Learned estimates of DFT results for real and hypothetical materials (not first-principles results).

ML-r²SCAN gives Mn9O14 in C2/m an elastic shear modulus of 64 GPa.
ML-r2SCAN with HSE06's shift predicts that non-crystalline TiSiCaOx (Ti:Si:Ca = 38:32:30) (remark: a learned potential made the glass; this method failed a lab check) has an estimated optical band gap E_g from the Tauc plot of 4.51 eV.
ML-r²SCAN gives an isolated Si solute atom in bcc V a solution energy relative to the elemental solute of -1.56 eV.
ML-r2SCAN with HSE06 band edges predicts that an O monovacancy in monoclinic PdMgLa₂O₆ in P2₁/c (in the growth that favours it most) (remark: further charges may be stable) has an E_form (E_F at midgap) of 1.71 eV.